# Predictions of a model fitted to DFT for real and hypothetical materials (not simulated directly)

When melt-quenched amorphous (P2O5)0.53(Bi2O3)0.32(La2O3)0.15 is calculated with ML-r2SCAN+rVV10 (remark: a learned potential made the glass), the E is 50.1 GPa.
We ran ML-DFT-r2SCAN on Li6TlInAg2 [P21/m] and found that its formation enthalpy is -0.23 eV/atom.
When the interface of β-In0.5Ga1.5O3 with β-Al0.5In0.5GaO3 (substrate: β-Ga2O3(001)) is calculated with an ML model of a dielectric-dependent hybrid + spin-orbit coupling (remark: this method failed a lab check), the CBO (β-Al0.5In0.5GaO3 relative to β-In0.5Ga1.5O3) is 0.30 eV.
We ran ML-DFT-r2SCAN on ZnGa9Al2 [P4/mmm] and found that its bulk modulus B is 65 GPa.
When AuIn2(111)/1L GaTe is calculated with ML-r2SCAN+rVV10, the unrelaxed work of separation W_sep is 0.33 J m-2.
When ZnSiSb2 [I-42d] is calculated with ML-r2SCAN+rVV10, the average LTC at 300 K excluding isotope scattering, from r2SCAN Boltzmann transport calculations is 22.8 W/m·K.
When the (20-21) facet of trigonal SrVAsO6 [P-31c, trigonal] is calculated with ML-r2SCAN+rVV10, the ionisation energy is 6.89 eV.
When the (0001) facet of trigonal K10Ni3Zn7N10 [P-31m, trigonal] is calculated with ML-DFT-r2SCAN, the surface energy per unit area is 0.29 J m-2.
We ran ML-DFT-r2SCAN on the Cu_Ag + Ag_Cu antisite pair in tetragonal Y4ZnCu4Ag [P4/nmm, tetragonal] (charge: 0) and found that its swap energy ΔE_swap for two nearby atoms is 0.04 eV.
When a-SiO2/a-HfO2 (oxide layer: 75% Ce + 25% La) is calculated with ML-DFT-r2SCAN (remark: a learned potential made the glass; this method failed a lab check; the HfO2 is largely crystalline), the threshold voltage shift ΔV_th is -0.509 V.
When trigonal WO3N2H4 [P3221, trigonal] (300 K) is calculated with ML-r2SCAN+U, the isotopically pure κ_ph is 3.7 W/m·K.
We ran ML-r2SCAN+rVV10 on a neutral O monovacancy (V_O) in orthorhombic Ra2Ta2O7 [Cmcm, orthorhombic] (oxygen chemical potential at its upper limit) and found that its energy of formation is 6.19 eV.
When fcc Cu(100) on a monoclinic Nb2Se3(10-1) substrate is calculated with ML-r2SCAN+rVV10 (remark: this method failed a lab check), the interface separation energy is 1.24 J m-2.
When rhombohedral Pu2ClF4 [R-3m, rhombohedral] is calculated with ML-r2SCAN+U, the formation enthalpy is -3.74 eV/atom.
We ran ML-DFT-r2SCAN on HfCoAu4 [F-43m] and found that its plasma energy is 2.78 eV.
We ran ML-DFT-r2SCAN on orthorhombic Ga3La2P5 [Pna21, orthorhombic] and found that its formation enthalpy is -0.94 eV/atom.